Learned estimates of DFT results for real and hypothetical materials (not simulated directly)

When triclinic Co26 H34 N2 O4 S4 in P-1, #2 is calculated with ML-r2SCAN+rVV10, the spacing of the two lowest CBs is 0.16 eV. When rhombohedral Bi2 N2 Pb1 S2 in R-3m, #166 is calculated with ML-r2SCAN+rVV10, the spacing of the two lowest CBs is 0.92 eV. We ran ML-r2SCAN+rVV10 on monoclinic Br4 F2 Pd1 Tl2 in C2/m, #12 and found that its spacing of the two lowest CBs is 1.34 eV. We ran ML-r2SCAN+rVV10 on monoclinic F16 N2 O10 S2 in C2/c, #15 and found that its spacing of the two lowest CBs is 0.03 eV. We ran ML-r2SCAN+rVV10 on monoclinic F4 H6 N2 Si1 in P21/c, #14 and found that its spacing of the two lowest CBs is 1.82 eV. When triclinic O1 Rb2 Rh2 S1 Se2 in P-1, #2 is calculated with ML-r2SCAN+rVV10, the spacing of the two lowest CBs is 0.31 eV. When tetragonal As2 Ba3 La3 Nb3 O20 in P4/mnc, #128 is calculated with ML-r2SCAN+rVV10, the spacing of the two lowest CBs is 0.03 eV. We ran ML-r2SCAN+rVV10 on monoclinic BH24C14N14O12 in Pc, #7 and found that its spacing of the two lowest CBs is 0.14 eV. We ran ML-r2SCAN on orthorhombic Ca2 S5 Zn1 Zr1 in Cmc21, #36 and found that its spacing of the two lowest CBs is 0.17 eV. We ran ML-r2SCAN on Cs2LiInMo3O12 in P21 and found that its spacing of the two lowest CBs is 0.01 eV. We ran ML-r2SCAN+rVV10 on monoclinic As1 B1 Pb1 S4 in P21, #4 and found that its spacing of the two lowest CBs is 0.24 eV. When rhombohedral Cl8 Fr1 Ga2 Rb1 in R-3, #148 is calculated with ML-r2SCAN, the spacing of the two lowest CBs is 0.92 eV. We ran ML-r2SCAN on rhombohedral F3 Na3 Te1 Tl3 in R3, #146 and found that its spacing of the two lowest CBs is 1.32 eV. When Ba16O15Se in Im-3m is calculated with ML-r2SCAN, the spacing of the two lowest CBs is 0.07 eV. We ran ML-r2SCAN+U on perovskite neodymium gallate and found that its spacing of the two lowest CBs is 0.92 eV. We ran ML-r2SCAN on Ba2MgSi2WO10 in P-1 and found that its spacing of the two lowest CBs is 0.11 eV. We ran ML-r2SCAN+rVV10 on monoclinic Br4 Cu1 F2 K2 in C2/m, #12 and found that its spacing of the two lowest CBs is 1.77 eV. We ran ML-r2SCAN on trigonal Mg1 O6 Ti1 W1 in P-31c, #163 and found that its spacing of the two lowest CBs is 0.02 eV. When monoclinic Cu1 Hf1 Po1 Rb1 Se2 in C2/m, #12 is calculated with ML-r2SCAN, the spacing of the two lowest CBs is 0.31 eV. We ran ML-r2SCAN on monoclinic Ca2 Mg1 Mo1 O6 in P21/c, #14 and found that its spacing of the two lowest CBs is 0.02 eV. When cubic silver selenide in Fm-3m, #225 is calculated with ML-r2SCAN, the spacing of the two lowest CBs is 3.22 eV. We ran ML-r2SCAN+rVV10 on monoclinic Cl1 F9 In1 Nb1 in C2/c, #15 and found that its spacing of the two lowest CBs is 0.05 eV. We ran ML-r2SCAN on cubic Cl4 H2 Mg3 in F-43m, #216 and found that its spacing of the two lowest CBs is 0.53 eV. We ran ML-r2SCAN+rVV10 on triclinic C14H6Fe2O4 in P-1, #2 and found that its spacing of the two lowest CBs is 0.03 eV.